# Neural-network predictions for known or invented materials (not calculations)

ML-DFT-r2SCAN run on RaZr(PO4)2 in C2/m, (100) surface, from the bulk band edges finished: ionization energy = 9.24 eV
ML-r²SCAN+U run on CrCa2O4 in Pbam finished: electron effective mass m* = 6.1 m₀
ML-DFT-r2SCAN run on AuPtSbO6 in P-31c finished: ε_∞ (r2SCAN) = 11.7
ML-DFT-r2SCAN run on InVPt2 in Pmmn finished: formation enthalpy = -0.51 eV atom⁻¹
ML-DFT-HSE06 run on amorphous Ge17Se9Te74 (remark: a learned potential made the glass) finished: predicted band gap E_g excluding band-tail states = 1.31 eV
ML-DFT-r2SCAN run on BaGa2F8 in C2/m, (31-1) surface finished: surface energy per unit area = 0.45 J/m2
ML-r²SCAN+rVV10 run on amorphous Sb46Ge13Se29Te12 (remark: a learned potential made the glass) finished: mass density ρ_m = 5.55 g cm⁻³
ML-r²SCAN+rVV10 run on LiMg2Sn3Se3 in Cmcm finished: compression modulus = 47.2 GPa
ML-DFT-HSE06 run on α-bismuth(III) arsenate, Bi-site vanadium (remark: further charges may be stable) finished: (0/-1) defect level above the top of the valence band = 3.11 eV
ML-DFT-r2SCAN run on Sn4Ni9EuLa2Ge6 in Amm2 finished: free-carrier plasma frequency = 2.80 eV
an ML model of the study of a defect (r²SCAN+rVV10, against HSE06's band edges) run on SnHfO3 in P21/c, Sn-site In (In(Sn)) (remark: further charges may be stable) finished: defect formation energy at mid-gap under the most favorable growth conditions = 0.60 eV
ML-r²SCAN+rVV10 run on AlSe bilayer (remark: this method failed a lab check) finished: interfacial work of separation = 0.224 J/m2
ML-r²SCAN with HSE06 band edges run on C6H8O4Zn in P2/c, O-site N (N(O)), under the most favorable growth conditions for the defect (remark: further charges may be stable) finished: defect formation enthalpy with the Fermi energy at midgap = 2.09 eV
ML-r²SCAN+rVV10 run on amorphous Si95Co5 oxynitride with 23% N (remark: a learned potential made the glass) finished: energy of formation = -2.41 eV atom⁻¹
ML-DFT-r2SCAN run on Ga2VO3(AsO4) in Cm finished: compression modulus = 119 GPa
ML-DFT-r2SCAN run on glassy 47.1Y2O3·34.7TiO2·18.2B2O3 (remark: a learned potential made the glass) finished: static relative permittivity = 17.1
ML-r²SCAN+rVV10 run on In4P6S18 in C2/m finished: modulus of rigidity = 16.1 GPa
ML-r²SCAN+rVV10 run on Co2Tb2Si3H2S7 in P3m1 finished: formation enthalpy = -1.03 eV atom⁻¹
ML-DFT-r2SCAN run on AlSc11Y in C2/m finished: free-carrier plasma frequency = 1.53 eV
ML-HSE06 + SOC run on junction between Al0.125In0.875As and In0.1875Al0.8125As0.4375Sb0.5625 grown on In0.5625Ga0.4375As(001) (remark: this method failed a lab check) finished: hole barrier from the first layer into the second layer = -0.16 eV
ML-HSE06 on a learned potential's paths run on VCu2CsSe4 in Ama2, vacancy-mediated Se self-diffusion, ion charge: -2, path: the easiest finished: migration energy = 0.92 eV
ML-r²SCAN, without spin-orbit coupling, over all directions run on TaMnO4 in C2/c finished: electron effective mass m* = 2.19 m₀
ML-r²SCANh run on C12H11NO3 in Pc (remark: without LO-TO splitting) finished: highest-frequency Γ mode without LO–TO splitting = 3248 cm^-1
ML-r²SCAN with HSE06 band edges run on Zn2SeS in R3m, Zn-site Co (Co(Zn)) (remark: further charges may be stable) finished: (0/-1) defect level above the top of the valence band = 2.37 eV